Ir(001) deposited on SnO2-terminated BaSnO₃(001) (cubic perovskite type) was studied in ML-r²SCAN+rVV10 with HSE06 band edges, where its electron Schottky barrier equals 0.39 eV.

Within ML-r²SCAN+rVV10 with HSE06 band edges, In(101) on YAlO3(001) (orthorhombic perovskite structure) is found to have an electron Schottky barrier of 3.24 eV.

Within ML-r²SCAN+rVV10 with HSE06 band edges, Au(001) on SrF2(111) (fluorite structure) is found to have an electron Schottky barrier of 4.38 eV.

Within ML-r²SCAN+rVV10 with HSE06 band edges, Pd(111) deposited on Na₂O(110) (antifluorite type) is found to have an electron Schottky barrier of 1.42 eV.

Within ML-r²SCAN+rVV10 with HSE06 band edges, Zn(0001) deposited on HfGeO₄(001) (scheelite type) is found to have an electron Schottky barrier of 1.32 eV.

Within ML-r²SCAN+rVV10 with HSE06 band edges, TiN(001) deposited on ZnTiO₃(0001) (ilmenite type) is found to have an electron Schottky barrier of 0.82 eV.

Within ML-r²SCAN+rVV10 with HSE06 band edges, Nb(110) deposited on AlPO₄(10−12) (berlinite type) is found to have an electron Schottky barrier of 2.70 eV.

Within ML-r²SCAN+rVV10 with HSE06 band edges, CuPd(110) deposited on YF₃(111) (β-YF3 type) is found to have an electron Schottky barrier of 4.59 eV.

Within ML-r²SCAN+rVV10 with HSE06 band edges, Al(001) on La2SiO5(100) (X1 oxyorthosilicate structure) is found to have an electron Schottky barrier of 2.00 eV.

Within ML-r²SCAN+rVV10 with HSE06 band edges, Rh(111) deposited on Ga₂O₃(11−20) (corundum structure) is found to have an electron Schottky barrier of 1.20 eV.

Au(001) on Nb2O5(111) (B-type pentoxide structure) was studied in ML-r²SCAN+rVV10 with HSE06 band edges, where its electron Schottky barrier equals 0.85 eV.

Cu3Au(111) on CeO2(110) (fluorite structure) was studied in ML-r²SCAN+rVV10 with HSE06 band edges, where its electron Schottky barrier equals 0.99 eV.

Bi(0001) deposited on Sn-terminated CaSnO₃(010) (orthorhombic perovskite type) was studied in ML-r²SCAN+rVV10 with HSE06 band edges, where its electron Schottky barrier equals 1.43 eV.

Cu₃Au(111) deposited on SiC(11−20) (4H structure) was studied in ML-r²SCAN+rVV10 with HSE06 band edges, where its electron Schottky barrier equals 1.62 eV.

Within ML-r²SCAN+rVV10 with HSE06 band edges, CuAu(101) deposited on ThO₂(111) (fluorite type) is found to have an electron Schottky barrier of 2.87 eV.

Mo(110) deposited on YOF(0001) (rhombohedral oxyfluoride type) was studied in ML-r²SCAN+rVV10 with HSE06 band edges, where its electron Schottky barrier equals 2.55 eV.

Within ML-r²SCAN+rVV10 with HSE06 band edges, W(110) on WO3(010) (monoclinic tungsten trioxide structure) is found to have an electron Schottky barrier of -0.15 eV.

Within ML-r²SCAN+rVV10 with HSE06 band edges, Pt3Sn(111) on Sc2O3(110) (bixbyite structure) is found to have an electron Schottky barrier of 2.87 eV.

Bi(0001) deposited on ZnWO₄(010) (wolframite type) was studied in ML-r²SCAN+rVV10 with HSE06 band edges, where its electron Schottky barrier equals 0.69 eV.

Within ML-r²SCAN+rVV10 with HSE06 band edges, In(101) deposited on Y₂SiO₅(001) (X2 oxyorthosilicate type) is found to have an electron Schottky barrier of 2.80 eV.

Al(111) on SiO2(111) (α-cristobalite structure) was studied in ML-r²SCAN+rVV10 with HSE06 band edges, where its electron Schottky barrier equals 4.07 eV.

Within ML-r²SCAN+rVV10 with HSE06 band edges, W(110) deposited on PbWO₄(001) (scheelite type) is found to have an electron Schottky barrier of 1.51 eV.

Within ML-r²SCAN+rVV10 with HSE06 band edges, Pb(111) deposited on Sr-terminated SrZrO₃(101) (orthorhombic perovskite type) is found to have an electron Schottky barrier of 2.16 eV.

Bi(0001) deposited on LaOCl(001) (matlockite type) was studied in ML-r²SCAN+rVV10 with HSE06 band edges, where its electron Schottky barrier equals 1.81 eV.

Within ML-r²SCAN+rVV10 with HSE06 band edges, Mo(110) deposited on V₂O₅(001) (shcherbinaite type) is found to have an electron Schottky barrier of 0.38 eV.

Ir(001) deposited on YF₃(111) (β-YF3 type) was studied in ML-r²SCAN+rVV10 with HSE06 band edges, where its electron Schottky barrier equals 4.84 eV.

Within ML-r²SCAN+rVV10 with HSE06 band edges, Os(0001) deposited on BaWO₄(001) (scheelite type) is found to have an electron Schottky barrier of 2.21 eV.

Within ML-r²SCAN+rVV10 with HSE06 band edges, AgMg(110) deposited on C(111) (diamond structure) is found to have an electron Schottky barrier of 3.78 eV.

Sn(100) deposited on Li₃PO₄(010) (lithiophosphate type) was studied in ML-r²SCAN+rVV10 with HSE06 band edges, where its electron Schottky barrier equals 4.56 eV.

Ir(001) on NaF(110) (rock salt structure) was studied in ML-r²SCAN+rVV10 with HSE06 band edges, where its electron Schottky barrier equals 3.98 eV.

Within ML-r²SCAN+rVV10 with HSE06 band edges, CuZn(110) on CaMoO4(001) (scheelite structure) is found to have an electron Schottky barrier of 0.60 eV.

Pd(111) on Al2O3(100) (β-gallia structure) was studied in ML-r²SCAN+rVV10 with HSE06 band edges, where its electron Schottky barrier equals 3.27 eV.